FeCoCu6AgIr2 (Cmc21) | ML-r²SCAN | spin polarization P of the electric current 39 %